# A fitted model's guesses for possibly hypothetical materials

ML-r²SCAN gives rhombohedral La2AlGaGe2Te2 [R3m] a ρ(300 K) of 85 micro-ohm cm. ML-r²SCAN predicts that orthorhombic intermetallic HfRuCo [Cmcm] has a ρ(300 K) of 29 micro-ohm cm.